Rough figures, taken from calculations and perturbed at random.

In the approximate DFT-HSE06 description of the Y-F pair (YHf–FO) in ordered Hf0.5Zr0.5O2 (Pc, atomically ordered alloy), the transition level below conduction band (+1/0) is about 5.1 eV.
Evaluating the segregation energy (from the interior of GaAs) for substitutional Te on the As site at the AlAs/GaAs(001) interface (areal density 0.78 × 10¹⁴ cm⁻²) with approximate DFT-r2SCAN gives 0.0 eV.
Going by approximate r2SCAN+rVV10 with HSE06 band edges, the hole barrier for P4/nmm ZrSiS(001) on Ama2 Sr2SnS4(100) (remark: this method failed a lab check: a barrier's change between two metals on one substrate) should be about 1.51 eV.
The work of separation that approximate r2SCAN+rVV10 assigns to F-43m BAs(110) on I-42d ZnSnAs2(110) is about 0.89 J/m².
The entry for vacancy-assisted diffusion of substitutional Pd on W sites in bcc W records the approximate DFT-r2SCAN activation energy of diffusion as 4.2 eV.
Approximate PBE0 puts the binding energy (positive if they attract) (Ga_Sn(-1) + Ga_Sn(0) → Ga_Sn–Ga_Sn(-1)) for the Ga-Ga pair (GaSn–GaSn) in rutile SnO2 (P4_2/mnm) at about 0.32 eV.
The predicted top of the highest hop in which the guest moves for vacancy-assisted diffusion of substitutional B on Ge sites in diamond-cubic Ge (charge state -2, unpaired electrons: 1) (remark: The search reached its limit of time before it had tried every likely hop, so a lower path is likelier than usual; At the lowest form or the saddle a carrier is only weakly bound, and spreads over much of the supercell), using approximate DFT-HSE06, is 1.85 eV.
Going by approximate r2SCAN (Ansatz, on a learned potential's structure, mesh ang: 32), the segregation energy per defect for the Cu Σ13(134) GB with interstitial C at site 1 and substitutional C at the small-volume site should be about -1.36 eV.
Q: What is the approximate DFT-HSE06 transition level above valence band (+3/+2) for the vacancy-vacancy pair (VO–VAl) in rhombohedral LaAlO3 (remark: the host may rearrange around v_Al–v_O(+3); the host may rearrange around v_Al–v_O(+2))? A: 0.4 eV.
For a SnSe2/PtTeS van der Waals heterostructure (remark: this method failed a lab check: barrier for holes), we find the approximate r2SCAN+rVV10 with HSE06 band edges hole barrier from the lower sheet into the upper to be 0.3 eV.
Our approximate r2SCAN+rVV10 with HSE06 band edges estimate of the hole barrier from the lower sheet into the upper for an InOBr/phosphorene van der Waals heterostructure (remark: this method failed a lab check: barrier for holes) is about 2.7 eV.
Question: For In replacing Al or Ga at the interface of Al0.25Ga0.75As grown on GaAs(001) (areal density 1.56 × 10¹⁴ cm⁻²), what is the shift of the band offsets (Al0.25Ga0.75As less GaAs) in approximate DFT-HSE06? Answer: -0.01 eV.
When the As-for-Si substitution at plane 5, site 1 (4-fold coordinated by Si) in a-Ti0.50Si0.50-on-Si contact sample 11 is treated with approximate HSE06 with spin–orbit coupling, the shift of the electron barrier is about -0.7 eV.
Result for the Si-Si pair (SiLa–SiLa) in hexagonal La2O3, approximate PBE0 level, transition level above valence band (+3/+2): about 1.2 eV.
When Ag_i diffusion in zinc-blende GaP (charge state +1) is treated with approximate DFT-HSE06, the migration barrier (in all three dimensions) is about 0.1 eV.
